Estimated by a model fitted to DFT

crystal & functional & remark & work of separation [J/m²] \\
\hline
TaNi$_2$(001) (I4/mmm) on top of InAs(110) (F$\bar{4}$3m) & ML-predicted r2SCAN+rVV10 & this method failed a lab check: work of separation & 2.58 \\
Bi$_2$Se$_3$(0001) (R$\bar{3}$m) on top of ZrS$_2$(0001) (P$\bar{3}$m1) & ML-predicted r2SCAN+rVV10 & - & 0.23 \\
TaB(001) (Cmcm) on top of HoRh(111) (Pm$\bar{3}$m) & ML-predicted r2SCAN+rVV10 & - & 4.14 \\
Ru(0001) deposited on δ-MoN-type MoN(10$\bar{1}$1) & ML-predicted r2SCAN+rVV10 & this method has passed no lab check, and failed one on pairs that react & 4.05 \\
BaAg$_5$(11$\bar{2}$1) (P6/mmm) on top of Ba$_3$SiO$_5$(110) (I4/mcm) & ML-predicted r2SCAN+rVV10 & this method failed a lab check: work of separation & 1.08 \\
Pt$_3$Ge$_2$(101) (Pnma) on top of K$_2$O(111) (Fm$\bar{3}$m) & ML-predicted r2SCAN+rVV10 & this method failed a lab check: work of separation & 0.97 \\
HfIr$_3$(100) (Pm$\bar{3}$m) on top of CoSi(100) (P2$_1$3) & ML-predicted r2SCAN+rVV10 & - & 4.78 \\
Ir(001) deposited on TiO2-terminated cubic perovskite-type SrTiO$_3$(001) & ML-predicted r2SCAN+rVV10 & this method failed a lab check: a work of adhesion's change between two substrates & 1.92 \\